At the ML-HSE06+SOC level, an AlGaAs (Al content 12.5%)/InGaP (In content 68.75%) heterostructure, coherently strained to (001)-oriented AlSb (remark: this method failed a lab check) shows a conduction band lineup (In0.6875Ga0.3125P measured from Al0.125Ga0.875As) of 0.20 eV.
At the ML-HSE06+SOC level, a GeSn (Sn content 12.5%)/Zn0.3125Mg0.6875S0.5Se0.5 heterostructure, coherently strained to (001)-oriented Si (remark: this method failed a lab check) shows a conduction band lineup (Zn0.3125Mg0.6875S0.5Se0.5 measured from Ge0.875Sn0.125) of 0.30 eV.
According to ML-HSE06+SOC, InP/AlAs0.5625Sb0.4375 on InAs(001) (remark: this method failed a lab check) has a conduction band lineup (AlAs0.5625Sb0.4375 measured from InP) of 0.56 eV.
According to ML-HSE06+SOC, Al0.875Ga0.125As0.0625Sb0.9375/GaAs0.375Sb0.625 on GaP(001) (remark: this method failed a lab check) has a conduction band lineup (GaAs0.375Sb0.625 measured from Al0.875Ga0.125As0.0625Sb0.9375) of 0.39 eV.
According to ML-HSE06+SOC, an Al0.125Ga0.875As0.375Sb0.625/Zn0.8125Mg0.1875Se0.8125Te0.1875 heterostructure, coherently strained to (001)-oriented InAs0.5625P0.4375 (remark: this method failed a lab check) has a conduction band lineup (Zn0.8125Mg0.1875Se0.8125Te0.1875 measured from Al0.125Ga0.875As0.375Sb0.625) of 0.09 eV.
At the ML-HSE06+SOC level, an In0.5Al0.1875Ga0.3125P/Zn0.0625Mg0.9375S0.6875Te0.3125 heterostructure, coherently strained to (001)-oriented Al0.9375Ga0.0625As (remark: this method failed a lab check) shows a conduction band lineup (Zn0.0625Mg0.9375S0.6875Te0.3125 measured from In0.5Al0.1875Ga0.3125P) of 0.23 eV.
According to ML-HSE06+SOC, an InP/In0.8125Al0.1875As0.75P0.25 heterostructure, coherently strained to (110)-oriented InP (remark: this method failed a lab check) has a conduction band lineup (In0.8125Al0.1875As0.75P0.25 measured from InP) of -0.05 eV.
According to ML-HSE06+SOC, a GaSb/AlPSb (Sb content 68.75%) heterostructure, coherently strained to (110)-oriented GaSb (remark: this method failed a lab check) has a conduction band lineup (AlP0.3125Sb0.6875 measured from GaSb) of 0.13 eV.